Neural-network predictions.

Within ML-r²SCAN, RaTaF7 [P21/m] (at 300 K) is found to have an isotopically pure κ_ph of 0.8 W/m-K.

the junction between Ga0.5625In0.4375P and Al0.3125Ga0.6875As0.9375Sb0.0625 on a (001) InP substrate was studied in ML-HSE06 with spin–orbit coupling (remark: this method failed a lab check), where its band offset VBM(In0.4375Ga0.5625P) − VBM(Al0.3125Ga0.6875As0.9375Sb0.0625) equals -0.3 eV.

Hg on Si's site in SiC [R3m] was studied in an ML model of the study of a defect (r2SCAN, against HSE06's band edges) (remark: further charges may be stable), where its defect formation enthalpy at mid-gap E_F under the growth conditions most favourable to the defect equals 6.5 eV.

Within ML-r²SCAN, Au1 Ir2 Rh2 Zn2 [P-1, No. 2] (remark: without LO-TO splitting) is found to have a top zone-centre optical mode of 238 1/cm.

H dissolved in Ag at 500 K was studied in ML-r²SCAN, where its Gibbs energy of GB segregation equals 0.0 eV.

Ca2RhCu3Sb4 [P-4m2] was studied in ML-r²SCAN, where its estimated band gap equals 0.0 eV.

non-crystalline Ge–As–S (35 at.% Ge, 17 at.% As and 48 at.% S) was studied in ML-r2SCAN+D3 (remark: a learned potential made the glass), where its formation energy E_f equals -0.1 eV per atom.

CoSi(111) on an AlN(11-20) substrate was studied in ML-r2SCAN+rVV10 with HSE06 band edges (remark: this method failed a lab check), where its barrier height Φ_Bn equals 2.7 eV.